Machine-learning estimates, not calculations

[surrogate r2SCAN+rVV10] TiNiSn(110) covered by YNi₂(110) (remark: this method failed a lab check: work of separation): ideal work of separation = 3.44 J/m²
[surrogate r2SCAN+rVV10] Pd₄S(110) covered by PtGe(001): ideal work of separation = 3.15 J/m²
[surrogate r2SCAN+rVV10] CoGa(110) covered by HfN(100): ideal work of separation = 2.67 J/m²
[surrogate r2SCAN+rVV10] film of Na(110) on MoB₂(01−12) (remark: this method has passed no lab check, and failed one on pairs that react): ideal work of separation = 1.63 J/m²